Approximate values from a learned model for real and hypothetical materials:

melt-quenched amorphous La-Ga-O-N (cation ratio La:Ga = 82:18, N/(N+O) = 0.13) / an ML model of a learned potential / ρ_mass: 5.7 g cm⁻³